ML-r2SCAN+rVV10 gives P4mm BaTiO3(110) on Cmcm InPO4(011) (remark: this method failed a lab check) a work of separation of 1.42 J/m².
ML-r2SCAN+rVV10 predicts that a cubic iridium(111)/tetragonal BaAl2Te4(100) stack (remark: this method failed a lab check) has a work of separation of 1.60 J/m².
ML-r2SCAN+rVV10 gives a tetragonal V3B2(100)/titanium disilicide (111) [Fddd] stack, coincidence cell 2 (remark: this method failed a lab check) a work of separation of 4.27 J/m².
ML-r2SCAN+rVV10 gives an orthorhombic Cu3AsS4(010)/rhombohedral Sb2Te2Se(0001) stack (remark: this method failed a lab check) a work of separation of 0.29 J/m².
ML-r2SCAN+rVV10 predicts that a cubic dititanium carbide (111)/monoclinic bismuth dioxide (111) stack (remark: this method failed a lab check) has a work of separation of 6.51 J/m².
ML-r2SCAN+rVV10 predicts that Fm-3m NaBr(100) on Pnnm CaCl2(010), fit 2 (remark: this method failed a lab check) has a work of separation of 0.29 J/m².
ML-r2SCAN+rVV10 predicts that an orthorhombic cadmium diphosphide (100)/M'-type gadolinium tantalate (001) stack (remark: this method failed a lab check) has a work of separation of 0.64 J/m².
ML-r2SCAN+rVV10 predicts that P63/mmc BaAgSb(0001) on Fddd TiSi2(010), fit 4 (remark: this method failed a lab check) has a work of separation of 0.73 J/m².
ML-r2SCAN+rVV10 predicts that Pm-3m LaB6(111) on P6/mmm NbAu2(10-11) (remark: this method failed a lab check) has a work of separation of 2.34 J/m².
ML-r2SCAN+rVV10 gives I4/mmm CsAuCl3(001) on Cmce Ta3I7(001) (remark: this method failed a lab check) a work of separation of 0.12 J/m².
ML-r2SCAN+rVV10 gives a tetragonal TiAlN2(001) [rock salt (100)]/tetragonal Hf3Ge2(100) stack (remark: this method failed a lab check) a work of separation of 2.64 J/m².
ML-r2SCAN+rVV10 predicts that a rutile-type iridium oxide (100)/orthorhombic AuSn4(010) stack (remark: this method failed a lab check) has a work of separation of 2.01 J/m².
ML-r2SCAN+rVV10 gives an orthorhombic calcium orthostannate (101)/rock-salt niobium nitride (100) stack (remark: this method failed a lab check) a work of separation of 1.49 J/m².
ML-r2SCAN+rVV10 gives Pnma SrCaGe(100) on R-3m BaSiF6(10-10) (remark: this method failed a lab check) a work of separation of 0.50 J/m².
ML-r2SCAN+rVV10 gives a rhombohedral antimony telluride (0001)/tetragonal scandium vanadate (100) stack (remark: this method failed a lab check) a work of separation of 0.27 J/m².
ML-r2SCAN+rVV10 gives a cubic cadmium fluoride (110)/cubic calcium selenide (100) stack (remark: this method failed a lab check) a work of separation of 1.09 J/m².
ML-r2SCAN+rVV10 predicts that an anti-K2NiF4-type Ca4Bi2O(001)/trigonal CaZn2As2(0001) stack, coincidence cell 2 (remark: this method failed a lab check) has a work of separation of 0.76 J/m².
ML-r2SCAN+rVV10 gives F-43m GaAs(100) on R-3m RbLuSe2(10-14) (remark: this method failed a lab check) a work of separation of 0.68 J/m².
ML-r2SCAN+rVV10 predicts that P-3m1 Zr5Te6(11-20) on P63/mmc MgMoN2(10-12) (remark: this method failed a lab check) has a work of separation of 1.97 J/m².
ML-r2SCAN+rVV10 predicts that P3121 Te(10-10) on R-3m AgYO2(01-12) (remark: this method failed a lab check) has a work of separation of 0.41 J/m².
ML-r2SCAN+rVV10 predicts that Fm-3m SrSe(100) on R-3 Ba2BiSbO6(01-12), fit 3 (remark: this method failed a lab check) has a work of separation of 0.59 J/m².
ML-r2SCAN+rVV10 predicts that I4/mmm NbPd3(112) on P6/mmm HfB2(11-20), fit 3 (remark: this method failed a lab check) has a work of separation of 4.31 J/m².
ML-r2SCAN+rVV10 predicts that a hexagonal titanium(0001)/trigonal bismuth phosphate (10-10) stack (remark: this method failed a lab check) has a work of separation of 3.30 J/m².
ML-r2SCAN+rVV10 gives a hexagonal magnesium(0001)/hexagonal zinc oxide (10-10) stack (remark: this method failed a lab check) a work of separation of 1.81 J/m².
ML-r2SCAN+rVV10 predicts that a cubic lead selenide (111)/monoclinic gallium oxide (100) stack (remark: this method failed a lab check) has a work of separation of 0.27 J/m².
ML-r2SCAN+rVV10 gives a rhombohedral yttrium oxyfluoride (0001)/rutile palladium dioxide (100) stack (remark: this method failed a lab check) a work of separation of 0.73 J/m².
ML-r2SCAN+rVV10 gives a cubic hafnium oxide (111)/indium monoselenide (0001) [P-6m2] stack (remark: this method failed a lab check) a work of separation of 0.33 J/m².
ML-r2SCAN+rVV10 gives a monoclinic molybdenum dioxide (100)/tetragonal NbPd3(112) stack (remark: this method failed a lab check) a work of separation of 2.40 J/m².
ML-r2SCAN+rVV10 predicts that a zircon-type NbBO4(100)/trigonal lanthanum oxide (01-11) stack, coincidence cell 2 (remark: this method failed a lab check) has a work of separation of 1.29 J/m².
ML-r2SCAN+rVV10 gives a defect chalcopyrite zinc indium selenide (100)/tetragonal lithium cyanamide (101) stack (remark: this method failed a lab check) a work of separation of 0.19 J/m².
ML-r2SCAN+rVV10 predicts that an orthorhombic Ru4Si3(001)/tetragonal dimolybdenum nitride (001) stack (remark: this method failed a lab check) has a work of separation of 3.60 J/m².
ML-r2SCAN+rVV10 gives an orthorhombic YCuS2(100)/orthorhombic SrGd2O4(100) stack, coincidence cell 2 (remark: this method failed a lab check) a work of separation of 0.95 J/m².